Rh(001)/Co-ended CoSi(111) interface
functional: ML-r2SCAN+rVV10
remark: this method failed a lab check
work of adhesion (at most twice the metal's surface energy): 4.68 J/m²

In(101)/rutile-type GeO2(110) interface
functional: ML-r2SCAN+rVV10
remark: this method failed a lab check
work of adhesion (at most twice the metal's surface energy): 0.94 J/m²

CuAu(101)/CaTiO3(001) interface
functional: ML-r2SCAN+rVV10
remark: this method failed a lab check
work of adhesion (at most twice the metal's surface energy): 0.86 J/m²

Fe(110)/O-ended PtCoO2(0001) interface
functional: ML-r2SCAN+rVV10
remark: this method failed a lab check
work of adhesion (at most twice the metal's surface energy): 4.20 J/m²